# Properties predicted by machine learning for possibly hypothetical materials (not first-principles results)

Task: estimate the ML-r2SCAN result for a-Nb0.57Si0.36Ta0.07O2.32 (remark: a learned potential made the glass).
Answer: static dielectric constant 12.4

Q: What does ML-r2SCAN give for amorphous Zr86P14 oxynitride with 50% N (remark: a learned potential made the glass)?
A: The static dielectric constant is 26.6.

Q: What does ML-r2SCAN give for amorphous Si68Al17La15 oxynitride with 47% N (remark: a learned potential made the glass)?
A: The static dielectric constant is 10.3.

Q: What does ML-r2SCAN give for a-Sb0.67Se0.33 (remark: a learned potential made the glass)?
A: The static dielectric constant is 41.4.